Formula & Space group & Functional & Longitudinal wave velocity [km/s] \\
\hline
NaLaNiBO$_{6}$ & P-1, #2 & ML-r2SCAN+U & 5.8 \\
BaTiSb & I4/mmm & ML-r2SCAN+rVV10 & 3.7 \\
Cu3NiGe2Pd12 & P42/mmc & ML-r²SCAN & 4.8 \\
Ir$_{4}$SnP (iridium tin phosphide) & P4/mmm, #123 & ML-r²SCAN & 4.7 \\
Hf$_{4}$V$_{2}$NiI$_{8}$ (hafnium vanadium nickel iodide) & P4/mmm, #123 & ML-r²SCAN & 2.6 \\
Ti$_{5}$Mo intermetallic & P-1, #2 & ML-r²SCAN & 5.9 \\
La$_{3}$Pt$_{2}$P$_{3}$ (lanthanum platinum phosphide) & Cmcm, #63 & ML-r²SCAN & 4.5 \\
Zr$_{4}$AgZn$_{3}$ intermetallic & P4/mmm, #123 & ML-r²SCAN & 4.6 \\
Ca5Hg6SO11 & P21/c & ML-r²SCAN & 3.6 \\
LaPtSe2Al4 & P4/mmm & ML-r²SCAN & 4.9 \\
LiCa2AlGe2 & Pnma & ML-r²SCAN & 5.7 \\
Ba$_{6}$PtCu intermetallic & P2/c, #13 & ML-r²SCAN & 2.2 \\